Estimated by a model fitted to DFT

| Compound | Space group | System | Method | Binding energy of the complex (energy cost of separating the pair) for E_F at the CBM [eV] |
|---|---|---|---|---|
| 4H-SiC | P63mc | O on C's site next to interstitial Cr | ML-HSE06 hybrid DFT | 1.71 |